Estimates for ideal, clean interfaces

Q: What does ML-predicted r²SCAN+rVV10 give for Zr5Al3C(10-10) on osmium monosilicide (110) (remark: this method failed a lab check: work of separation)?
A: The work of separation is 4.2 J/m².

Task: estimate the ML-predicted r²SCAN+rVV10 result for Fm-3m PbF2(111) on F-43m AlSb(110).
Answer: work of separation 1 J/m²

Q: What does ML-predicted r²SCAN+rVV10 give for nickel(100) on cubic cadmium selenide (100) (remark: this method failed a lab check: work of separation)?
A: The work of separation is 2.2 J/m².

Task: estimate the ML-predicted r²SCAN+rVV10 result for V3Sb(110) on bcc tungsten(110).
Answer: work of separation 6 J/m²